formula, space group, theory, V/N [Å^3/atom]
In2Si4O11, P1, ML-r²SCAN+rVV10, 12.6
BaYBi, I4/mmm, ML-r²SCAN+rVV10, 37.7
AlVPdOF9, P-1, ML-DFT (r2SCAN), 12.1
AlPd6Hf, P4/mmm, ML-DFT (r2SCAN), 15.1
Al4MgSr2Ge3, P-4m2, ML-DFT (r2SCAN), 22.1
Li7Cs2Sb3, P-3c1, ML-r²SCAN+rVV10, 26.7
In8MnY2, Cmc21, ML-DFT (r2SCAN), 24.1
Cu3Mg2Li3Si3Se11, Cc, ML-r²SCAN+rVV10, 22.1